Surrogate-model predictions for materials that may not exist (not first-principles results)

When As2Co2Yb (space group P-42m, No. 111) is calculated with ML-r²SCAN, the interband part of Im ε(ω) at a photon energy of 5 eV is 8.6.
We ran ML-r²SCAN on Co2GeY (space group Fm-3m, No. 225) and found that its interband part of Im ε(ω) at a photon energy of 5 eV is 10.2.
When Ni4SbSn3Y2 (space group P-4m2, No. 115) is calculated with ML-r²SCAN, the interband part of Im ε(ω) at a photon energy of 5 eV is 8.6.
We ran ML-r²SCAN on InNiOZr (space group F-43m, No. 216) and found that its interband part of Im ε(ω) at a photon energy of 5 eV is 7.81.
We ran ML-r²SCAN on Ni6SnSb2 (space group P-62m) and found that its interband part of Im ε(ω) at a photon energy of 5 eV is 9.1.
We ran ML-r²SCAN on Pd4Te5 (space group I4/mmm, No. 139) and found that its interband part of Im ε(ω) at a photon energy of 5 eV is 5.19.
We ran ML-r²SCAN on AuZr (space group Pnma, No. 62) and found that its interband part of Im ε(ω) at a photon energy of 5 eV is 9.2.
We ran ML-r²SCAN on Ag5SiY3 (space group P3m1, No. 156) and found that its interband part of Im ε(ω) at a photon energy of 5 eV is 5.98.
When AlHfN2 (space group C2/c) is calculated with ML-r²SCAN, the interband part of Im ε(ω) at a photon energy of 5 eV is 2.49.
We ran ML-r²SCAN on CoHfMnSi2 (space group I-4m2, No. 119) and found that its interband part of Im ε(ω) at a photon energy of 5 eV is 9.9.
When Cu3GaMg9Rh2 (space group Aem2, No. 39) is calculated with ML-r²SCAN, the interband part of Im ε(ω) at a photon energy of 5 eV is 3.91.
We ran ML-r²SCAN on Ga3Ta (space group Pm-3m, No. 221) and found that its interband part of Im ε(ω) at a photon energy of 5 eV is 14.7.
When InPdZr2 (space group P4/mmm, No. 123) is calculated with ML-r²SCAN, the interband part of Im ε(ω) at a photon energy of 5 eV is 11.1.
When CaCo8Cr4 (space group I4/mmm, No. 139) is calculated with ML-r²SCAN, the interband part of Im ε(ω) at a photon energy of 5 eV is 6.83.
We ran ML-r²SCAN on La2N5V2 (space group P4/mmm, No. 123) and found that its interband part of Im ε(ω) at a photon energy of 5 eV is 7.94.
We ran ML-r²SCAN on HgMn (space group Pm-3m, No. 221) and found that its interband part of Im ε(ω) at a photon energy of 5 eV is 5.95.